Estimated by a model fitted to DFT

Compound & Method & Remark & W_sep [J/m^2] \\
\hline
Pm-3n V3Ge(110) on R-3m NaInS2(10-14) & ML-r²SCAN+rVV10 & this method failed a lab check: work of separation & 2.28 \\
film of Ta2C(0001) [P-3m1] on FeNi3(111) [Pm-3m] & ML-r²SCAN+rVV10 & - & 5.18 \\